orthorhombic BH₃Se [Pmc2₁] was studied in ML-r2SCAN and r2SCAN+rVV10, where its static dielectric constant equals 4.19.
tetragonal RbK₂Ag₂F₇ [I4/mmm] was studied in ML-r2SCAN+U, where its ΔEf equals -2.22 eV atom⁻¹.
Within ML-r2SCAN+U, CoMnV4O12 [C2/m] is found to have a predicted band gap Eg of 1.57 eV.
an amorphous SiO₂–HfO₂ dielectric stack incorporating a layer of Al–Sn–O with cation fractions of 50% Al and 50% Sn was studied in ML-r²SCAN (remark: a learned potential made the glass; this method failed a lab check; the HfO2 is largely crystalline), where its Vt shift equals 0.047 V.